Neural-network predictions for real and hypothetical materials (not simulated directly).

With ML-DFT-r2SCAN, we obtain for SrYO4B (space group Amm2, #38) an electron band mass of 0.62 m_e.

With ML-r2SCAN+rVV10, we obtain for C9H7ClI2V2 (space group P-1) an electron band mass of 10.8 m_e.

With ML-r2SCAN+rVV10, we obtain for sodium lanthanum neptunium selenide (Na2LaNp2Se6) (space group R-3, #148) an electron band mass of 6.7 m_e.

With ML-DFT-r2SCAN, we obtain for Ag2GaScNaF9 (space group P2_1/c, #14) an electron band mass of 0.61 m_e.